Machine-learning estimates for possibly hypothetical materials (not simulated directly):

crystal, space group, system, method, defect formation energy [eV]
BiInS3 (bismuth indium sulfide), "R3m, #160", "neutral S monovacancy, S-rich", ML-r2SCAN+rVV10, 1.93